Output of a DFT surrogate for materials that may not exist:

Calculations on melt-quenched amorphous lanthanum aluminum oxynitride (La0.58Al0.42O0.75N0.5) with ML-r²SCAN+rVV10 (remark: a learned potential made the glass) yield a formation energy per atom (E_form) of -2.6 eV per atom.
Calculations on Te migration by the interstitial mechanism in Be3ZnTe4 [P-43m] (path: the easiest) with ML-r²SCAN+rVV10 on a learned potential's paths yield a migration energy ΔE_m of 0.2 eV.
With ML-r²SCAN+rVV10, we obtain for 1L SnS2 supported on Ni(111) an unrelaxed work of adhesion of 2.8 J m⁻².
With ML-r2SCAN, we obtain for AlVO4 [I41/amd, #141] (remark: without LO-TO splitting) a top zone-centre optical mode of 985 cm^-1.
Calculations on La7CeGa8C8 [Pmn21, #31] with ML-PBEsol yield a bulk resistivity at room temperature of 118 μΩ cm.
With ML-r²SCAN+U, we obtain for ordered Ra3Hf0.5Zr0.5Fe2O9 [C2/m, #12] a formation energy from the elements of -2.6 eV per atom.
With ML-r²SCAN+rVV10, we obtain for Pt(001) on top of α-MoB-structured MoB(110) (remark: this method failed a lab check) a work of separation of 4.5 J m⁻².
With ML-RPBE, we obtain for the (100) surface of YMg7Ag5 [Imm2] an E_ads(C) from RPBE of 2.5 eV.
Calculations on La2YMoN5 [P21] with ML-r2SCAN yield a predicted bandgap of 1.6 eV.
Calculations on a (102) slab of Ag2CdSiTe4 [I-42m, #121] (from the bulk band edges) with ML-HSE06 yield an ionization potential of 5.5 eV.
Calculations on a neutral selenium vacancy defect in KTaSe3 [P63mc, #186] (Se-rich chemical potentials) with ML-r²SCAN+rVV10 yield a formation enthalpy of 1.6 eV.
Calculations on a-SiO2/(Sm,Sr)O_x/a-HfO2 (Sm:Sr = 75:25 in the interlayer) with ML-r2SCAN (remark: a learned potential made the glass; this method failed a lab check; the HfO2 is largely crystalline) yield a threshold voltage shift ΔV_th of -0.71 V.
Calculations on the Ba0.5Ca0.5Sn0.5Ti0.5O3–SrZr0.25Hf0.75O3 heterointerface on SrZrO3(001) with an ML model of a dielectric-dependent hybrid with spin–orbit coupling (remark: this method failed a lab check) yield a conduction band offset ΔE_c (positive if lower in Ba0.5Ca0.5Sn0.5Ti0.5O3) of 1.4 eV.
With ML-r²SCAN+rVV10, we obtain for Cs4SrBr6 [R-3c] a hole effective mass m_p* of 9 m_0.
Calculations on a (201) slab of Zr5TeGa6 [C2/m, #12] with ML-r2SCAN yield an E_ads of CH3 (r2SCAN) of 0.2 eV.
Calculations on Pmmn CuTe(001) on P-3m1 ThCu2P2(0001) with ML-r²SCAN+rVV10 with HSE06 band edges (remark: this method failed a lab check) yield an n-type Schottky barrier of 0.3 eV.
With an ML model of the study of adsorption in HSE06 (starting from r²SCAN+D4's structures), we obtain for a (112) slab of K2MgSiTe4 [I-42m, #121] a hydrogen adsorption energy calculated with the HSE06 hybrid functional of 0.7 eV.
Calculations on Ca8Sn12Se5Br30 [P-1, #2] with ML-r²SCAN+rVV10 yield an effective mass of electrons of 0.8 m_0.
Calculations on a Ti3Mo/Al2O3 gate stack with ML-r2SCAN (remark: a learned potential made the glass; this method failed a lab check) yield an effective metal work function of 3.7 eV.
With ML-r²SCAN+rVV10 with HSE06 band edges, we obtain for Al(111) on CaMg2As2(0001) (remark: this method failed a lab check) an n-type Schottky barrier of 1.0 eV.
With an ML model of a dielectric-dependent hybrid with spin–orbit coupling, we obtain for the NaTaO3–K0.5Ag0.5Ta0.5Sb0.5O3 heterointerface on KTa0.25Sb0.75O3(001) (remark: this method failed a lab check) a conduction band offset ΔE_c (positive if lower in NaTaO3) of 0.6 eV.
Calculations on Nb4Pt3 [I4/mmm, #139] with ML-r2SCAN yield a bulk resistivity at room temperature of 24 μΩ cm.
Calculations on bowieite (Rh2S3) with ML-r2SCAN yield a static dielectric constant κ of 23.
With ML-r²SCAN+rVV10, we obtain for SiSb2Te5 [Immm, #71] a predicted bandgap of 0.0 eV.